trigonal Cl6OSr4 (P-3), chlorine self-interstitial (Cl_i) by ML-HSE06 hybrid DFT (remark: further charges may be stable) => transition level ε(0/1+) measured from the VBM 1.6 eV
rhombohedral AlW8 (R3m) by ML-r²SCAN+rVV10, from the Fermi surface => mean free-carrier plasma frequency ωpl 4.2 eV
rhombohedral CdGaSbTe (R3m) by ML-HSEsol => electronic dielectric constant 11
Si25.8Mg9.4Ta1.1O63.7 glass by ML-r2SCAN meta-GGA (remark: a learned potential made the glass) => estimated band gap Eg including band-tail states 4.3 eV
tetragonal F10In2PbSr (I-4) by ML-r2SCAN meta-GGA => shear modulus of elasticity 28 GPa
tetragonal AuCu3O2 (P-42m) by ML-HSE06 hybrid DFT => electronic dielectric constant 6.4
rhombohedral AsF6Rb (R-3m), oxygen substitutional on fluorine (O_F) by ML-HSE06 hybrid DFT (remark: further charges may be stable) => transition level ε(1−/0) measured from the VBM 4.8 eV
amorphous Si39Bi13Te21Se27 by ML-r²SCAN+rVV10 (remark: a learned potential made the glass) => dens. 4.3 g/cm^3
hexagonal Ir6MoTi (P-6m2) by ML-r2SCAN meta-GGA => estimated VBM–CBM gap 0.0 eV
LaPd3 contact to c-BN (001) by ML-r2SCAN meta-GGA => specific interfacial energy 3.7 J/m2
monoclinic SeSi2TeY4 (P2/m) by ML-r2SCAN meta-GGA => estimated VBM–CBM gap 0.0 eV
MgNb2Al2AsO10 (P1) by ML-r²SCAN+U (remark: without LO-TO splitting) => maximum zone-center phonon frequency (no LO-TO splitting) 867 1/cm
CuFeO2 (R-3m) by ML-r²SCAN+U and HSE06 => electronic dielectric constant 6.5
triclinic CrNi12O32V7 (P1) by ML-r2SCAN meta-GGA => shear modulus of elasticity 63 GPa
tetragonal O5Pd2Pr2 (P-4) by ML-r2SCAN meta-GGA => hole effective mass 6 m₀
ML ZrS2/RhTe2 by ML-r²SCAN+rVV10 with HSE06 band edges (remark: this method failed a lab check) => ΦBn 0.3 eV